Estimates, from a fitted model

Each compound, then its ML-estimated highest phonon frequency [wavenumbers]
W2ScLiO8 930
MoCrPO7 1200
CdNa4P2 340
Cd3V2Se8 360
AgCo3Ba2 240
Dy2CuBO6 1100
LiBrO2 (Imm2) 770
CrCa2O4 670
AlErO3 730
SrLa2TiO6 (P21/c) 710
K0.23Rb1.77TeCl6 300
HoErMo2O9 920
Li2MnGeSe4 350
Fe10Mg7Br8O18 730
NaGaF4 610
Hg0.95Mg0.05Te 180
Ca0.3Cd0.7F2 380
PbNiSO6 1000
Li0.9Ag0.1S 480
O4TaTm 820
Hg2Ba2P3C4N13 2100
VTlPrSbO7 900
Ti0.57Fe2.43O4 690
Cr2FeKO8 940